Note: every value here is a machine-learned estimate of the named method's result; none was calculated or measured. Some random noise has been added.

ML-estimated r²SCAN work of separation for the copper(111)/titanium nitride (001) (rock salt type) boundary decorated with an amount of C equivalent to 1/2 ML (remark: not checked against measurements): 1.15 J m-2.
Result for platinum(001) on zinc oxide (101̄0) (wurtzite type) with C at a dose of 8.4e14 cm^-2 where the two meet (remark: not checked against measurements), ML-estimated r²SCAN level, relaxed separation work (lower of the values for leaving the impurity on the film or on the substrate): 0.9 J m-2.
When the copper(111)/tin dioxide (101) (rutile type) interface after the addition of a sheet density of 8.6e14 S atoms per cm² (remark: this method failed a lab check: a work of adhesion's change between two substrates) is treated with ML-estimated r²SCAN+rVV10, the interfacial work of separation (both surfaces relaxed, impurity retained by the one that binds it more strongly) is about 0.9 J m-2.
For an overlayer of gold(111) on cobalt monosilicide (110) (FeSi type) with S at 2/3 monolayer coverage at the buried interface (remark: this method has passed no lab check, and failed one on pairs that react), we find the ML-estimated r²SCAN+rVV10 relaxed adhesion energy (work per area to split the interface, minimized over which surface keeps the impurity) to be about 0.61 J m-2.
Result for lanthanum scandate (100) (orthorhombic perovskite type) coated with AgMg(110), with 4.4 atoms/nm² of B at the boundary (remark: this method failed a lab check: a work of adhesion's change between two substrates), ML-estimated r²SCAN+rVV10 level, relaxed work of adhesion: about 1.36 J m-2.
The interfacial work of separation obtained with ML-estimated r²SCAN+rVV10 for a layer of Pt₃Sn(111) on a substrate of lead(II) oxide (001) (litharge type) with a sheet density of 1.0e15 H atoms per cm² sandwiched between them (remark: this method failed a lab check: a work of adhesion's change between two substrates) is 0.4 J m-2.
Checked the ML-estimated r²SCAN relaxed separation work for an interface holding Zr at a coverage of 0.56 ML between rhodium(001) and scandium oxide (110) (bixbyite type) (remark: not checked against measurements) and got 2.19 J m-2.
Property: interfacial work of separation; system: the gold(111)/niobium disilicide (112̄1) (C40 type) interface with Zr at a coverage of 0.94 ML (remark: not checked against measurements); ML-estimated r²SCAN value: 3.44 J m-2.
The short answer is that the ML-estimated r²SCAN relaxed film-substrate work of separation for tungsten(110) in contact with Mo-ended dimolybdenum boride (001) (CuAl2 type) across an interface containing an amount of P equivalent to 0.89 ML (remark: not checked against measurements) is 3.2 J m-2.
The relaxed adhesion energy (work per area to split the interface, minimized over which surface keeps the impurity) for gallium oxide (112̄0) (corundum structure) coated with iridium(001), with 0.82 ML of O at the boundary (remark: not checked against measurements), according to ML-estimated r²SCAN, is 0.28 J m-2.
